Surrogate-model predictions

Compound & Space group & Case & Functional & Remark & Result \\
\hline
α-germanium & - & substitutional S impurity paired with a substitutional Hf impurity & ML-DFT-HSE06 & shallow levels aren't counted & (+/0) level's depth below the conduction band minimum 0.48 eV \\
monoclinic ZrO2 & P21/c & B on Zr's site next to W on Zr's site & estimated DFT-HSE06 & shallow levels aren't counted & (2-/3-) level's depth below the conduction band minimum 0.15 eV \\
hafnium dioxide & Pca21 & Sr dopant on a Hf site paired with an In dopant on a Hf site & ML-predicted DFT-HSE06 & shallow levels aren't counted & (-/3-) level's depth below the conduction band minimum 4.54 eV \\
Si2N2O & Cmc21 & P on Si's site next to Sc on Si's site & ML-estimated DFT-HSE06 & shallow levels aren't counted & (0/2-) level's depth below the conduction band minimum 1.32 eV \\
2H-molybdenum(IV) sulfide & - & Y dopant on a Mo site paired with a Mg dopant on a Mo site & estimated DFT-HSE06 & shallow levels aren't counted & (0/-) level's depth below the conduction band minimum 1.36 eV \\
4H-carborundum & - & S dopant on a Si site paired with a S dopant on a Si site & ML-estimated DFT-HSE06 & shallow levels aren't counted & (4+/3+) level's depth below the conduction band minimum 2.58 eV \\
tungstenite (tungsten disulphide) & P63/mmc & interstitial N paired with a P dopant on a W site & ML-predicted DFT-HSE06 & shallow levels aren't counted & (0/-) level's depth below the conduction band minimum 0.13 eV \\
anatase TiO2 & I41/amd & C on O's site next to Re on Ti's site & ML-DFT-HSE06 & shallow levels aren't counted & (8+/7+) level's depth below the conduction band minimum 1.78 eV \\
bixbyite In2O3 & Ia-3 & S on O's site next to Ti on In's site & surrogate DFT-HSE06 & shallow levels aren't counted & (3+/+) level's depth below the conduction band minimum 1.25 eV \\
α-quartz silicon dioxide & P3221 & interstitial Cu paired with an O monovacancy & ML-estimated DFT-HSE06 & shallow levels aren't counted & (+/0) level's depth below the conduction band minimum 2.25 eV \\
zinc-blende gallium(III) antimonide & F-43m & Sb monovacancy paired with a Ca dopant on a Ga site & ML-predicted DFT-HSE06 & shallow levels aren't counted & (0/2-) level's depth below the conduction band minimum 0.18 eV \\
alpha-aluminium oxide & R-3c & interstitial H paired with an I dopant on an O site & estimated DFT-HSE06 & shallow levels aren't counted & (4+/3+) level's depth below the conduction band minimum 8 eV \\